Estimates for ideal, clean interfaces

With ML-estimated r²SCAN+rVV10, we obtain for cubic MgAu(110) on top of rhombohedral Ba3As2O8(01-12) (remark: this method failed a lab check: work of separation) a work of separation of 0.98 J/m².
With ML-estimated r²SCAN+rVV10, we obtain for cubic rubidium hexachlorotellurate (100) on top of scheelite-type CaZnF4(001) a work of separation of 0.26 J/m².
Calculations on Fm-3m Al(100) on Pnma SrH2(011) with ML-estimated r²SCAN+rVV10 (remark: this method failed a lab check: work of separation) yield a work of separation of 0.85 J/m².
With ML-estimated r²SCAN+rVV10, we obtain for I4/mmm OsAl2(001) on F-43m CuI(100) a work of separation of 1.18 J/m².
Calculations on cubic LaCd(100) on top of rutile ruthenium dioxide (110) with ML-estimated r²SCAN+rVV10 yield a work of separation of 4.55 J/m².
With ML-estimated r²SCAN+rVV10, we obtain for fcc gold(100) on top of tetragonal thulium oxyiodide (001) (remark: this method failed a lab check: work of separation) a work of separation of 0.52 J/m².
Calculations on an osmium(0001)/diamond-structured carbon(110) stack with ML-estimated r²SCAN+rVV10 (remark: this method failed its lab check) yield a work of separation of 4.95 J/m².
With ML-estimated r²SCAN+rVV10, we obtain for bcc tungsten(100) on top of tetragonal BaNb4O6(001) a work of separation of 2.64 J/m².
With ML-estimated r²SCAN+rVV10, we obtain for hexagonal LaCu2(0001) on top of tetragonal Ir3Si(001) a work of separation of 3.87 J/m².
With ML-estimated r²SCAN+rVV10, we obtain for Fd-3m LiGa(110) on Cmcm KCuO2(110) (remark: this method failed a lab check: work of separation) a work of separation of 1.49 J/m².
With ML-estimated r²SCAN+rVV10, we obtain for β-Mn-type Mo3Al2C(110) on top of cubic trivanadium silicide (110) a work of separation of 5.44 J/m².
With ML-estimated r²SCAN+rVV10, we obtain for 1T'-MoTe2(001) on top of orthorhombic palladium monosilicide (111) a work of separation of 1.01 J/m².